Learned estimates of DFT results for real and hypothetical materials (not calculations):

Formula & Space group & Theory & Remark & Result \\
\hline
Tm10S19 & P42/n & ML-DFT-r2SCAN & - & effective mass of electrons 0.37 m_0 \\
NiInGa & F$\bar{4}$3m & ML-DFT-r2SCAN & - & estimated band gap 0.00 eV \\
LaAgGa$_3$ & I4mm & ML-DFT-r2SCAN & - & shear modulus 40.3 GPa \\
Rb$_3$Na$_2$ScMn$_2$Te$_6$ & C2/c & ML-DFT-r2SCAN & without LO-TO splitting & ω$_{max}$(Γ) 242 cm-1 \\
amorphous ZrO2 on monolayer WS2 & - & ML-r²SCAN with hybrid band edges & a learned potential made the glass; this method failed a lab check & electron barrier height 1.41 eV \\
Ti$_3$Au in contact with β-Ga$_2$O$_3$($\bar{2}$01) & - & ML-r²SCAN with HSE06 band edges & this method failed a lab check & n-type Schottky barrier height -0.32 eV \\
amorphous Si$_{0.8}$Zr$_{0.2}$O$_{1.71}$N$_{0.19}$ in contact with InP & - & ML-r²SCAN with hybrid band edges & a learned potential made the glass; this method failed a lab check & electron barrier height 3.71 eV \\
Zr$_2$SnO$_6$ & C2/c & ML-DFT-r2SCAN & - & K$_0$ 180 GPa \\